Rb$_{7}$BiFe$_{6}$O$_{34}$Sb$_{8}$ in P$\bar{1}$ by ML-hybrid DFT (HSE06) -> predicted E$_{g}$ 3.6 eV
SnBa$_{4}$TeS$_{4}$ in P1 by ML-hybrid DFT (HSE06) -> predicted E$_{g}$ 2.2 eV
Zr$_{2}$LiNa$_{3}$O$_{6}$ in C2/m by ML-hybrid DFT (HSE06) -> predicted E$_{g}$ 6.0 eV
V$_{5}$Mn$_{9}$Mg$_{17}$Nd$_{3}$O$_{40}$ in R$\bar{3}$ by ML-hybrid DFT (HSE06) (remark: 4f levels left out) -> predicted E$_{g}$ 2.4 eV